Q: What does ML-r2SCAN meta-GGA give for LiN (space group P-62m, No. 189)?
A: The plasma frequency is 3.04 eV.

Q: What does ML-r2SCAN meta-GGA give for TiPtSc (space group P-3m1, No. 164)?
A: The plasma frequency is 2.59 eV.

Q: What does ML-r2SCAN meta-GGA give for Ca12Mg2AlPt15 (space group P4/mmm)?
A: The plasma frequency is 4.49 eV.

Q: What does ML-r2SCAN meta-GGA give for Sr3CuAg3 (space group C2/m)?
A: The plasma frequency is 3.31 eV.

Task: estimate the ML-r2SCAN meta-GGA result for LaMnC<sub>2</sub> (space group Amm2, No. 38).
Answer: plasma frequency 2.27 eV

Task: estimate the ML-r2SCAN+rVV10 result for SrY<sub>9</sub>Cu<sub>4</sub>Bi<sub>15</sub>Sb<sub>6</sub> (space group R3m, No. 160).
Answer: plasma frequency 3.45 eV

Task: estimate the ML-r2SCAN meta-GGA result for τ-boride Ta<sub>2</sub>Ni<sub>21</sub>B<sub>6</sub>.
Answer: plasma frequency 2.70 eV

Q: What does ML-r2SCAN meta-GGA give for Mg<sub>2</sub>Sc<sub>9</sub>B<sub>2</sub>C<sub>12</sub> (space group P-3, No. 147)?
A: The plasma frequency is 2.42 eV.

Task: estimate the ML-r2SCAN, from the Fermi surface result for Co3Ge2Se2 (space group R-3m).
Answer: average plasma frequency ω<sub>p</sub> 2.06 eV

Q: What does ML-r2SCAN meta-GGA give for Sc<sub>6</sub>Os<sub>7</sub>Ga<sub>16</sub> (space group Fm-3m, No. 225)?
A: The plasma frequency is 2.26 eV.

Q: What does ML-r2SCAN meta-GGA give for Zr<sub>6</sub>Fe<sub>7</sub>Cu<sub>6</sub>Pd<sub>7</sub> (space group R-3m, No. 166)?
A: The plasma frequency is 2.39 eV.

Q: What does ML-r2SCAN meta-GGA give for Y<sub>3</sub>MnZn<sub>3</sub> (space group Imm2, No. 44)?
A: The plasma frequency is 2.48 eV.

Task: estimate the ML-r2SCAN meta-GGA result for Y<sub>4</sub>In<sub>2</sub>Bi (space group I-43d, No. 220).
Answer: plasma frequency 1.32 eV

Task: estimate the ML-r2SCAN meta-GGA result for ZrPd<sub>2</sub>B<sub>2</sub> (space group Cmc2<sub>1</sub>, No. 36).
Answer: plasma frequency 3.64 eV

Task: estimate the ML-r2SCAN+rVV10 result for AlGeBi (space group Pm, No. 6).
Answer: plasma frequency 4.52 eV

Task: estimate the ML-r2SCAN meta-GGA result for TiVBaZn (space group I-4m2, No. 119).
Answer: plasma frequency 2.35 eV

Q: What does ML-r2SCAN meta-GGA give for HfLa<sub>2</sub>Ge<sub>4</sub> (space group C2/m, No. 12)?
A: The plasma frequency is 2.76 eV.

Task: estimate the ML-r2SCAN meta-GGA result for Y<sub>6</sub>IrAg<sub>3</sub> (space group P2<sub>1</sub>/c, No. 14).
Answer: plasma frequency 1.68 eV

Task: estimate the ML-r2SCAN meta-GGA result for Ca<sub>8</sub>Al<sub>2</sub>Bi (space group Immm, No. 71).
Answer: plasma frequency 1.95 eV

Q: What does ML-r2SCAN meta-GGA give for Sc3Zr3CrAl2 (space group P-62m)?
A: The plasma frequency is 2.15 eV.

Task: estimate the ML-r2SCAN meta-GGA result for YNi<sub>2</sub>Sn<sub>3</sub>PtAu<sub>2</sub> (space group P2, No. 3).
Answer: plasma frequency 3.71 eV

Task: estimate the ML-r2SCAN meta-GGA result for CuMgIrLa<sub>2</sub> (space group I-4m2, No. 119).
Answer: plasma frequency 3.47 eV

Q: What does ML-r2SCAN meta-GGA give for Y<sub>11</sub>ScGaCo<sub>21</sub>Ni<sub>14</sub>B<sub>24</sub> (space group Cm, No. 8)?
A: The plasma frequency is 1.95 eV.

Task: estimate the ML-r2SCAN meta-GGA result for Mn4GaPN2 (space group P-6m2).
Answer: plasma frequency 2.20 eV